Compound	Symmetry	Case	Functional	Remark	Formation energy with Fermi level at valence band top (charge 0) [eV]
Hf6CoCu2Sb6Ir3	I-42d	Al_Sb center, in the growth regime where the defect forms most readily	ML-r2SCAN with HSE06 band edges	further charges may be stable	1.79
In3BP4	P-43m	P_In center, in the growth regime where the defect forms most readily	ML-r2SCAN with HSE06 band edges	further charges may be stable	1.96
SnBeAg2Se4	I-4	N_Se center, in the growth regime where the defect forms most readily	ML-r2SCAN+rVV10 with HSE06 band edges	further charges may be stable	3.40
TaYO4	C2/c	Y_i center, in the growth regime where the defect forms most readily	ML-r2SCAN with HSE06 band edges	further charges may be stable	6.35
PtScSb	F-43m	Sn_Sb center, in the growth regime where the defect forms most readily	ML-r2SCAN with HSE06 band edges	further charges may be stable	-0.09
Na2AgPS4	Pmn21	S_i center, in the growth regime where the defect forms most readily	ML-r2SCAN with HSE06 band edges	further charges may be stable	1.00
AlInCuNaTe4	I-4	F_Te center, in the growth regime where the defect forms most readily	ML-r2SCAN+rVV10 with HSE06 band edges	further charges may be stable	2.22
CdHgTe2	P-4m2	Er_Hg center, in the growth regime where the defect forms most readily	ML-r2SCAN+rVV10 with HSE06 band edges	further charges may be stable	1.27
Na2Sr3P4	P21/c	Se on P's site, in the growth that favours it most	ML-r2SCAN+rVV10 with HSE06 band edges	further charges may be stable	1.16
GaAs	F-43m	Si_Ga center, in the growth regime where the defect forms most readily	ML-r2SCAN with HSE06 band edges	further charges may be stable	1.02
GeNi2	Pbcn	Co_Ni center, in the growth regime where the defect forms most readily	ML-r2SCAN with HSE06 band edges	further charges may be stable	0.65
NaAsSe2	Cc	F_Se center, in the growth regime where the defect forms most readily	ML-r2SCAN with HSE06 band edges	further charges may be stable	1.38
PdSe	P42/mbc	Br_Se center, in the growth regime where the defect forms most readily	ML-r2SCAN with HSE06 band edges	further charges may be stable	1.06
ordered Ge0.125Si0.875	P-43m, #215	Nd on the Ge site, at the chemical potential limit most favorable to the defect	ML-r2SCAN with HSE06 band edges	further charges may be stable	3.69
SnCu4B3O12	P-42m	H_i center, in the growth regime where the defect forms most readily	ML-r2SCAN with HSE06 band edges	further charges may be stable	0.88
SnGe7Te8	R3m	In_Sn center, in the growth regime where the defect forms most readily	ML-r2SCAN+rVV10 with HSE06 band edges	further charges may be stable	0.42
HgCu2SiTe3Se	Cm	N_Se center, in the growth regime where the defect forms most readily	ML-r2SCAN+rVV10 with HSE06 band edges	further charges may be stable	3.38
SnS	Pnma	Br_S center, in the growth regime where the defect forms most readily	ML-r2SCAN+rVV10 with HSE06 band edges	further charges may be stable	1.07
Sn3In4O12	P1	Cl_O center, in the growth regime where the defect forms most readily	ML-r2SCAN with HSE06 band edges	further charges may be stable	1.83
HgCu2SiS4	Pmn21	Zn_Cu center, in the growth regime where the defect forms most readily	ML-r2SCAN with HSE06 band edges	further charges may be stable	1.27
Ag4NbCu3	P-43m	V_Cu center, in the growth regime where the defect forms most readily	ML-r2SCAN with HSE06 band edges	further charges may be stable	1.01
NaLi2TmAg2S4	P212121	interstitial S, in the growth that favours it most	ML-r2SCAN with HSE06 band edges	further charges may be stable	1.21
CdSiAs2	I-42d	Si_i center, in the growth regime where the defect forms most readily	ML-r2SCAN with HSE06 band edges	further charges may be stable	3.58
Ti2Ni2InBi	I-42d	Ni vacancy, in the growth that favours it most	ML-r2SCAN with HSE06 band edges	further charges may be stable	1.11
InP	F-43m	N_P center, in the growth regime where the defect forms most readily	ML-r2SCAN+rVV10 with HSE06 band edges	further charges may be stable	1.55
Ga2YO4F	P32	Mg_Y center, in the growth regime where the defect forms most readily	ML-r2SCAN with HSE06 band edges	further charges may be stable	2.34
SnRu2S6	C2/m	V_Ru center, in the growth regime where the defect forms most readily	ML-r2SCAN+rVV10 with HSE06 band edges	further charges may be stable	2.22
HgZnBe6Te4Se4	Pmn21	Hg_Be center, in the growth regime where the defect forms most readily	ML-r2SCAN+rVV10 with HSE06 band edges	further charges may be stable	0.23
InScTe3	Cmc21	F_Te center, in the growth regime where the defect forms most readily	ML-r2SCAN+rVV10 with HSE06 band edges	further charges may be stable	1.58
SnAg3Be2Ca3GeP7	P-1	Sb_Ge center, in the growth regime where the defect forms most readily	ML-r2SCAN with HSE06 band edges	further charges may be stable	1.35
TiNi2O4	P4322	H_i center, in the growth regime where the defect forms most readily	ML-r2SCAN with HSE06 band edges	further charges may be stable	1.98